Neural-network predictions for possibly hypothetical materials (not simulated directly):

We ran ML-r²SCAN on TaFe$_{3}$C (space group P4/mmm) and found that its plasma frequency ω$_{p}$ is 2.91 eV. We ran ML-r²SCAN+rVV10 on Pnma SrCaGe(001) on P21/c ZnAs2(100) (remark: this method failed a lab check) and found that its work of separation is 1.08 J m-2. When Nb$_\text{Hf}$ in BaHf$_{2}$O$_{5}$ (space group C2/m) is calculated with ML-HSE (remark: further charges may be stable), the charge-state transition level (+/0) referenced to the VBM is 3.65 eV. We ran ML-r²SCAN on Co$_{0.69}$Mg$_{0.25}$Si$_{0.06}$ metallic glass (remark: a learned potential made the glass) and found that its mass density is 6.22 g/cm³. When ML PdS$_{2}$ supported on NbN(100) is calculated with ML-r²SCAN+rVV10 with HSE06 band edges (remark: this method failed a lab check), the Schottky barrier to the conduction band is 0.80 eV. We ran ML-r²SCAN on the (100) surface of HfMo2 (space group Fd-3m) and found that its vacuum work function is 3.79 eV. We ran ML-r²SCAN on neutral V$_\text{Ge}$ in Al$_{4}$SiGeSb$_{4}$ (space group I4$_{1}$22) (Ge-rich) and found that its defect formation enthalpy ΔH$_{f}$ is 2.49 eV. We ran ML-r²SCAN+rVV10 on amorphous Ni46Sr38Al16 oxide (remark: a learned potential made the glass) and found that its formation energy per atom is -2.44 eV atom⁻¹. We ran ML-r²SCAN on YAl$_{3}$Ga$_{2}$B$_{2}$O$_{12}$ (space group R3m) (at 300 K) and found that its k$_{L}$ (no isotope scattering) is 7.5 W/(m K). We ran ML-HSE on a-Te$_{0.45}$Ge$_{0.33}$Si$_{0.1}$Sb$_{0.07}$Se$_{0.05}$ (remark: a learned potential made the glass) and found that its estimated energy gap excluding band tails is 1.38 eV. When the hexagonal Hf(0001)/tetragonal Cu$_{2}$ZnSiTe$_{4}$(103) interface, fit 3 is calculated with ML-r²SCAN+rVV10 with HSE06 band edges (remark: this method failed a lab check), the Schottky barrier to the conduction band is 0.56 eV. We ran ML-r²SCAN on monoclinic Y2CuB4O10 (space group P2_1/c, #14) and found that its low-frequency dielectric constant is 10.4. When a-W$_{0.92}$P$_{0.08}$O$_{2.96}$ is calculated with ML-r²SCAN+rVV10 (remark: a learned potential made the glass), the formation energy per atom is -2.20 eV atom⁻¹. We ran ML-r²SCAN+rVV10 with HSE06 band edges on ML phosphorene supported on 1T-TaSe$_{2}$ (remark: this method failed a lab check) and found that its Schottky barrier to the conduction band is 1.11 eV. When the junction between GaSb and In$_{x}$Ga$_{1-x}$P (x = 0.3125) on AlAs$_{0.375}$Sb$_{0.625}$(110) is calculated with ML-HSE06 with spin–orbit coupling (remark: this method failed a lab check), the valence band lineup (GaSb measured from In$_{0.3125}$Ga$_{0.6875}$P) is 0.87 eV. When a (001)-oriented FeC surface (space group Pnma) is calculated with ML-r²SCAN, the vacuum work function is 4.53 eV.